Machine-learning estimates for known or invented materials

[ML-r2SCAN+rVV10] monolayer WSi2N4 in contact with As (01-12): rigid work of separation = 0.33 J/m^2
[ML-r2SCAN with HSE06 band edges] c-BN (001)–Ti2AlC interface (remark: this method failed a lab check): electron Schottky barrier = 2.40 eV